Estimates for ideal, clean interfaces

crystal	functional	remark	work of separation W_sep [J/m^2]
CuAu(101) on ReB2(11−20) (rhenium diboride structure)	ML-estimated r2SCAN+rVV10	this method has passed no lab check, and failed one on pairs that react	3.34
Fm-3m PbF2(110) on F-43m BeTe(110)	ML-estimated r2SCAN+rVV10	-	1.21
P-421c Pd4S(100) on R-3m YOF(0001)	ML-estimated r2SCAN+rVV10	this method failed a lab check: work of separation	0.52
Fm-3m Ni(110) on I-43d Sc4C3(100)	ML-estimated r2SCAN+rVV10	this method failed a lab check: work of separation	3.19
Pm-3m Sc3InN(110) on F-43m CuI(110)	ML-estimated r2SCAN+rVV10	this method failed a lab check: work of separation	1.69
Pm-3m ScPd3(100) on I4/m Nb5Se4(110)	ML-estimated r2SCAN+rVV10	-	1.93
Pa-3 CuS2(100) on Fd-3m SrPd2(100)	ML-estimated r2SCAN+rVV10	-	2.05
P-3m1 Ho2O2Se(0001) on P-6c2 BaTiSi3O9(0001)	ML-estimated r2SCAN+rVV10	-	1.39
P213 ZrOS(110) on I-42d ZnSnP2(110)	ML-estimated r2SCAN+rVV10	-	1.27
P63/mmc NiAs(10-10) on P2/c MgWO4(010)	ML-estimated r2SCAN+rVV10	this method failed a lab check: work of separation	0.28
P63/mmc ZrNi3(10-10) on P4/mmm TiAlN2(001) [rock salt (100)]	ML-estimated r2SCAN+rVV10	-	3.43
R-3m BaTiF6(01-12) on R-3c Ga2O3(10-11)	ML-estimated r2SCAN+rVV10	-	0.72
R32 Ni3Se2(10-11) on P42/mnm CoGa3(001)	ML-estimated r2SCAN+rVV10	-	2.13
C2/m Pt3Si(10-1) on Pm-3m ScPt3(100)	ML-estimated r2SCAN+rVV10	-	3.58
Pm-3m NbIr3(110) on P213 RuSi(110)	ML-estimated r2SCAN+rVV10	this method failed a lab check: work of separation	5.03
P63/mmc PtSn(10-11) on Fm-3m LaSe(100)	ML-estimated r2SCAN+rVV10	-	2.06
F-43m InSb(111)A on Immm CsS(010)	ML-estimated r2SCAN+rVV10	-	0.4
P-421c Pd4S(110) on P4/mmm FeNi(101)	ML-estimated r2SCAN+rVV10	-	3.51
P6422 TaSi2(0001) on Pnma SrSnO3(010)	ML-estimated r2SCAN+rVV10	this method failed a lab check: work of separation	2.38
R-3m Ba3Nb2O8(0001) on P-3m1 La2O2S(0001)	ML-estimated r2SCAN+rVV10	-	0.56
La(111) on layered boron nitride-structured BN(0001)	ML-estimated r2SCAN+rVV10	this method failed its lab check	0.33
Pm-3m ZrRu(110) on Fd-3m ScNi2(110)	ML-estimated r2SCAN+rVV10	-	3.9
I4/mmm La2BiO2(103) on P63/mmc Zr(10-11)	ML-estimated r2SCAN+rVV10	-	2.16
Fm-3m Al(111) on I41/a BaMoO4(001)	ML-estimated r2SCAN+rVV10	this method failed a lab check: work of separation	0.6